Crystal & Space group & System & Method & Four phonon percent of heat carrying phonons scattering \\
\hline
ordered In$_{0.5}$Al$_{0.5}$F$_3$ & R3 & at 300 K & ML-r2SCAN+U & 8.6 \\